Values estimated by a neural network (not calculations).

[ML-r2SCAN+rVV10] HfSe₂ monolayer/TiS₂ interface: unrelaxed work of separation W_sep = 0.24 J m⁻²
[ML-r2SCAN+rVV10] BiOI monolayer/HfN(100) interface: unrelaxed work of separation W_sep = 0.96 J m⁻²
[ML-r2SCAN+rVV10] GaTe monolayer/Rh(110) interface: unrelaxed work of separation W_sep = 1.67 J m⁻²
[ML-r2SCAN+rVV10] MoSSe monolayer (S side down)/Tl(101̄0) interface: unrelaxed work of separation W_sep = 0.47 J m⁻²